ML estimates for real and hypothetical materials:

[ML-r2SCAN+rVV10] HfTiMoAl (F4̄3m): shear modulus = 54 GPa
[ML-r2SCAN+rVV10] Ti₂FePdSb₂ (I4̄2d), (110) facet: ionization energy = 4.40 eV
[ML-HSE06] MgP₂ (P4₃2₁2), (105) facet, from the bulk band edges: ionization energy = 5.56 eV
[ML-r2SCAN with HSE06 band edges] Cu₂CoAlO₄ (P3̄m1), C_O, at the chemical potential limit most favorable to the defect (remark: further charges may be stable): formation energy with Fermi level in mid gap = 6.72 eV
[ML-HSE06] Na2C2O4 (P21/c): estimated band gap = 5.45 eV
[ML-r2SCAN+rVV10 with HSE06 band edges] Ta₃Al₂C(100) (P4₁32)/InNbO₄(111̄) (P2/c) contact, lattice match 2 (remark: this method failed a lab check): electron barrier = 0.79 eV
[ML-r2SCAN+rVV10] film of Ag₄SiO₄(110) (P4₂/n) on Ru(101̄0) (P6₃/mmc), lattice match 2 (remark: this method failed a lab check): work of separation = 2.45 J/m²
[ML-r²SCAN] Co12Ni6Te (Im-3): plasma frequency = 3.96 eV
[ML-HSE06 + SOC] GaN/MgₓZn₁₋ₓO (x = 0.25) on a (0001) Mg₀.₁₂₅Zn₀.₈₇₅O substrate (remark: this method failed a lab check): electron barrier from the first layer into the second = 0.02 eV
[ML-HSE06] Sc₇AcAs₈ (F4̄3m), Asᵢ (remark: further charges may be stable): transition level above valence band (+1/0) = 0.37 eV
[ML-r2SCAN+rVV10] film of V₂GaC(101̄0) (P6₃/mmc) on HoRh(110) (Pm3̄m) (remark: this method failed a lab check): work of separation = 2.38 J/m²
[ML-r²SCAN] Mo₃AlC₂ (P6₃/mmc): phonon-limited resistivity at 300 K = 49 μΩ cm
[ML-r2SCAN+U] Lu₅RhRe₃O₁₆ (P1̄): hole mass = 4.8 m_e
[ML-r2SCAN with HSE06 band edges] magnesium silicon nitride (MgSiN₂) (Pna2₁), Al_Mg, at the chemical potential limit most favorable to the defect (remark: further charges may be stable): formation energy with Fermi level in mid gap = 0.10 eV
[ML-r²SCAN] Ti₂₀Ni₄Te₁₂MoRh₃ (I4̄2m): bulk modulus = 111 GPa
[ML-r²SCAN] aluminium (Al) (P6₃/mmc), dilute limit of Si doping: heat of solution from its element = 0.67 eV